Approximate values from a learned model for possibly hypothetical materials (not simulated directly):

According to ML-r²SCAN+rVV10, Ag2CdGeTe3S (Cm) has a lattice vibrational free energy at 100 K of 12.7 meV per atom.

According to ML-r²SCAN+rVV10, orthorhombic KSrPSe4 (No. 62) has a lattice vibrational free energy at 100 K of 20.7 meV per atom.

At the ML-r²SCAN+rVV10 level, CsBr (Fm-3m) shows a lattice vibrational free energy at 100 K of -3.6 meV per atom.

At the ML-r²SCAN+rVV10 level, BaLuF (Cmcm) shows a lattice vibrational free energy at 100 K of 15.5 meV per atom.

According to ML-r²SCAN, hexagonal Ca3Yb2Ga3 (No. 194) has a lattice vibrational free energy at 100 K of 14.0 meV per atom.

At the ML-r²SCAN level, tetragonal Sr2KOsO3S (No. 129) shows a lattice vibrational free energy at 100 K of 40.8 meV per atom.

According to ML-r²SCAN+U, CaScF5 (C2/c) has a lattice vibrational free energy at 100 K of 48.3 meV per atom.

According to ML-r²SCAN, hexagonal Sc8Al21Sn3 (No. 194) has a lattice vibrational free energy at 100 K of 38.0 meV per atom.

According to ML-r²SCAN, cubic MgZr3O4F6 (No. 225) has a lattice vibrational free energy at 100 K of 62.8 meV per atom.

At the ML-r²SCAN level, Cr2B (I4/mcm) shows a lattice vibrational free energy at 100 K of 69.6 meV per atom.

At the ML-r²SCAN level, monoclinic MgMn2Ir3Au3S10 (No. 4) shows a lattice vibrational free energy at 100 K of 37.8 meV per atom.

At the ML-r²SCAN+rVV10 level, triclinic ZnGaScTe2S2 (No. 1) shows a lattice vibrational free energy at 100 K of 26.4 meV per atom.

At the ML-r²SCAN level, triclinic SrAs2 (No. 2) shows a lattice vibrational free energy at 100 K of 17.5 meV per atom.

According to ML-r²SCAN+rVV10, tetragonal Mg2CdZn2S5 (No. 119) has a lattice vibrational free energy at 100 K of 37.3 meV per atom.

At the ML-r²SCAN level, Ti4RuO10 (P42/mnm) shows a lattice vibrational free energy at 100 K of 69.8 meV per atom.

At the ML-r²SCAN level, SrSeO3 (P1) shows a lattice vibrational free energy at 100 K of 56.3 meV per atom.